Within ML-r2SCAN, rhombohedral Ba₁₈La₂In₅P₃Rh₆ [R3̄] is found to have an absorptive part of the interband relative permittivity at 0.75 eV of 19.5.

Within ML-r2SCAN+rVV10, orthorhombic RhCoYLaCa₃ [Fddd] is found to have an absorptive part of the interband relative permittivity at 0.75 eV of 42.3.

Within ML-r2SCAN, hexagonal ZnNb₄GeC₂ [P6̄m2] is found to have an absorptive part of the interband relative permittivity at 0.75 eV of 48.5.

Within ML-r2SCAN, cubic AuRhPdGe [F4̄3m] is found to have an absorptive part of the interband relative permittivity at 0.75 eV of 27.0.